Rough figures, taken from calculations and perturbed at random

HfSiO4 (I41/amd, #141), complex formed by Hf-site Ti and an O vacancy by approximate HSE06 => transition level below conduction band (+1/0) 3.5 eV
α-Al2O3 (R-3c, #167), complex formed by Al-site C and an Al vacancy by approximate HSE06 => transition level below conduction band (+1/0) 7.42 eV